A fitted model's guesses for materials that may not exist (not calculations)

1. Pd₄Zr₃Te₄ (Pm): ML-r²SCAN speed of sound (transverse waves) 1.9 km s⁻¹
2. NbY₂O₅ (P2₁2₁2₁): ML-r2SCAN+U speed of sound (transverse waves) 3.5 km s⁻¹
3. Tl₂Rh₃Hf₂ (R3): ML-r²SCAN speed of sound (transverse waves) 1.7 km s⁻¹
4. Ga₃MoSn₄ (I4/mmm): ML-r²SCAN speed of sound (transverse waves) 2.1 km s⁻¹
5. GaAg₃Ba₄ (I-43m): ML-r²SCAN speed of sound (transverse waves) 1.4 km s⁻¹
6. PdSc₅ (Cmmm): ML-r²SCAN speed of sound (transverse waves) 2.9 km s⁻¹
7. Cu₃Zn₃CaSi₂ (R3m): ML-r²SCAN speed of sound (transverse waves) 2.8 km s⁻¹
8. Pt₂MgSi (I4/mmm): ML-r²SCAN speed of sound (transverse waves) 2.1 km s⁻¹
9. Cs₈As₂Te (P2₁): ML-r2SCAN+rVV10 speed of sound (transverse waves) 1.12 km s⁻¹
10. ZnAgCu₂Sc₄ (R-3m): ML-r²SCAN speed of sound (transverse waves) 2.7 km s⁻¹
11. LuRbPO₄F (Cc): ML-r²SCAN speed of sound (transverse waves) 2.7 km s⁻¹
12. Mo₃Mg₃Ac₂CaO₁₃ (P-1): ML-r²SCAN speed of sound (transverse waves) 3.6 km s⁻¹
13. LaGeNbO₆ (C2): ML-r²SCAN speed of sound (transverse waves) 3.0 km s⁻¹
14. Cr₂AsN (Pmmn): ML-r²SCAN speed of sound (transverse waves) 3.9 km s⁻¹
15. Co₂CaP₂ (I4/mmm): ML-r²SCAN speed of sound (transverse waves) 4.1 km s⁻¹
16. Ca₃MnFe₃Te₃Pd₅ (P1): ML-r²SCAN speed of sound (transverse waves) 1.9 km s⁻¹
17. Cu₄WMg₂As₃ (P-4m2): ML-r²SCAN speed of sound (transverse waves) 2.2 km s⁻¹
18. Rb₂BaP₃ (Cmcm): ML-r²SCAN speed of sound (transverse waves) 2.0 km s⁻¹
19. BiHfSc (P321): ML-r²SCAN speed of sound (transverse waves) 2.0 km s⁻¹
20. Ga₄Ni₇Te₈Rh (P-6): ML-r²SCAN speed of sound (transverse waves) 2.2 km s⁻¹
21. YbTe₂F (C2/m): ML-r²SCAN speed of sound (transverse waves) 1.5 km s⁻¹
22. Hf₃Sn₂Ti₈N₃ (P-3m1): ML-r²SCAN speed of sound (transverse waves) 3.1 km s⁻¹
23. Fe₇Ti₉Si₂₄Ge (Cmcm): ML-r²SCAN speed of sound (transverse waves) 5.0 km s⁻¹
24. Sr2IrAgZn (Imm2): ML-r²SCAN speed of sound (transverse waves) 1.8 km s⁻¹
25. Hf₂Y₁₅Se₃O₉ (P6₃/mmc): ML-r²SCAN speed of sound (transverse waves) 3.1 km s⁻¹
26. Mn₃Cu₂O₈ (C2): ML-r2SCAN+U speed of sound (transverse waves) 3.7 km s⁻¹
27. Hf3Ni4Ca (R-3m): ML-r²SCAN speed of sound (transverse waves) 2.2 km s⁻¹
28. Yb4Fe6Si5P5 (P4/mnc): ML-r²SCAN speed of sound (transverse waves) 3.4 km s⁻¹
29. V₂NbC (P4/nmm): ML-r²SCAN speed of sound (transverse waves) 3.7 km s⁻¹
30. WZr₄C₅ (R-3m): ML-r²SCAN speed of sound (transverse waves) 4.8 km s⁻¹
31. YCoN2 (Amm2): ML-r²SCAN speed of sound (transverse waves) 3.6 km s⁻¹
32. Ca4Mg3Rh2 (C2/m): ML-r²SCAN speed of sound (transverse waves) 2.4 km s⁻¹